Estimates, from a fitted model

Columns: ML-estimated energy gap [eV]; ML-estimated volume per atom [Å³ per atom]; ML-estimated formation enthalpy [eV/atom]
CeTl9Te5.94Se0.06 | 0.46 32.5 -0.49
GdLiS2 | 3.37 20.9 -2.07
Na1.97Li0.03Sb2O4 | 2.84 16.07 -1.68
AgDy2I7 | 3.21 39.0 -1.30
CuCa(SO4)2 | 3.30 12.15 -1.91
Pr0.94In0.06O2 | 2.82 13.92 -3.26
NaGdAs2O7 | 4.82 13.54 -2.24
HoLiTe2 | 1.83 28.4 -1.46
PdGeSe4 | 1.19 23.7 -0.31
Mo0.99Re0.01Se2 | 1.42 20.1 -0.79
InN0.99Sb0.01 | 0.77 15.43 -0.08
SnSmCsSe4 | 1.97 33.0 -1.34
Tl2Pd0.25Sn0.75S8 | 1.71 25.6 -0.25
Ba2Li3Br7 | 6.59 28.3 -2.24
RbVCu1.88Ag0.12S4 | 1.43 22.9 -0.88
SiAg2S3 | 2.77 21.0 -0.49
Cs0.4K0.6CuZrTe3 | 0.41 30.1 -0.93
Sc4TiSe4O4 | 0.26 17.15 -2.73
InCsSe3O8 | 4.52 17.14 -1.32
MnGdSe3 | 0.77 22.7 -1.40
Ga2K2GeS6 | 3.21 25.2 -1.07
Ba2GaS4Ag | 2.71 25.7 -1.57
Lu2CdO4 | 4.03 14.12 -3.15
CsZr0.3W1.7O6 | 3.45 15.85 -2.43
InV2DyO8 | 3.17 13.28 -2.69
GdScFe2O6 (P63cm) | 1.89 11.76 -2.82
CsSn0.3Ge0.7Br3 | 2.23 36.6 -1.31
Cu0.8Ag1.2FeSnSe4 | 1.03 24.6 -0.32
ZnSn0.85Si0.15P2 (I-42d) | 1.77 22.1 -0.31
Al2S2.1Se0.9 | 3.58 23.1 -1.32
Si0.85Ge0.15O2 | 7.46 12.74 -2.97
Ga2MgSiS6 | 3.68 21.2 -1.11